Machine-learning estimates, not calculations

crystal, functional, work of separation [J/m2]
P6_3/mmc Co(0001) covered by Fm-3m Th(100), ML-estimated r²SCAN+rVV10, 3.72